Machine-learning estimates, not calculations

According to ML-HSE06, the $\mathrm{V_{C}}$-$\mathrm{Sc_{C}}$ complex in 4H-silicon carbide (remark: shallow levels aren't counted) has a transition level ε(2+/+) measured down from the CBM of 2.21 eV.
According to estimated HSE06, the $\mathrm{Cr_{i}}$-$\mathrm{P_{O}}$ complex in o-hafnium oxide (Pca2$_{1}$) (remark: shallow levels aren't counted) has a transition level ε(3+/2+) measured from the VBM of 2.25 eV.
According to ML-predicted HSE06, the $\mathrm{N_{i}}$-$\mathrm{Mn_{i}}$ complex in germanium (Ge) (remark: shallow levels aren't counted) has a transition level ε(+/0) measured from the VBM of 0.35 eV.
At the estimated HSE06 level, migration of the $\mathrm{Si_{O}}$–$\mathrm{V_{O}}$ pair in corundum alumina (q = 0) shows a migration barrier of 3.52 eV.
According to surrogate HSE06, the $\mathrm{F_{i}}$-$\mathrm{Be_{C}}$ complex in carbon (C) (Fd$\bar{3}$m) has a pair binding energy for $\mathrm{Be_{C}}^{-}$ + $\mathrm{F_{i}}^{-}$ ⇌ ($\mathrm{Be_{C}}$–$\mathrm{F_{i}}$)$^{2-}$ (isolated defects minus complex) of 0.38 eV.
At the estimated HSE06 level, the $\mathrm{O_{i}}$-$\mathrm{N_{i}}$ complex in HZO (HfZrO$_{4}$) (Pc) (ordered alloy phase) shows a pair binding energy for $\mathrm{N_{i}}^{2+}$ + $\mathrm{O_{i}}^{0}$ ⇌ ($\mathrm{N_{i}}$–$\mathrm{O_{i}}$)$^{2+}$ (isolated defects minus complex) of 0.67 eV.
At the ML-estimated HSE06 level, the $\mathrm{Ni_{i}}$-$\mathrm{B_{Zr}}$ complex in monoclinic zirconia (P2$_{1}$/c) (remark: shallow levels aren't counted) shows a transition level ε(3+/2+) measured down from the CBM of 4.56 eV.
According to ML-predicted HSE06, migration of the $\mathrm{Re_{Ga}}$–$\mathrm{V_{Ga}}$ pair in β-gallium oxide (q = -3) has a migration barrier of 2.64 eV.
At the ML-HSE06 level, substitutional Zn on the B site neighboring a missing B atom in hexagonal BN shows a pair binding energy for $\mathrm{Zn_{B}}^{-}$ + $\mathrm{V_{B}}^{2-}$ ⇌ ($\mathrm{Zn_{B}}$–$\mathrm{V_{B}}$)$^{3-}$ (isolated defects minus complex) of -0.24 eV.
At the estimated HSE06 level, Hf on Ga's site next to Mn on Ga's site in wurtzite GaN (P63mc) (remark: shallow levels aren't counted) shows a transition level ε(+/0) measured from the VBM of 1.2 eV.
At the estimated HSE06 level, Re on Al's site next to Si on N's site in wurtzite AlN (P63mc) (remark: shallow levels aren't counted) shows a transition level ε(-/2-) measured from the VBM of 5.29 eV.
At the surrogate HSE06 level, the $\mathrm{Si_{i}}$-$\mathrm{Pd_{Si}}$ complex in silicon (Si) (remark: shallow levels aren't counted) shows a transition level ε(0/-) measured from the VBM of 0.96 eV.